# Neural-network predictions for known or invented materials

Formula  Theory  Remark  Electron barrier [eV]
CrP2 on Ge(111)  ML-r2SCAN with HSE06 band edges  this method failed a lab check  0.60
Ti5Si3 on α-Ga2O3(0001)  ML-r2SCAN with HSE06 band edges  this method failed a lab check  0.02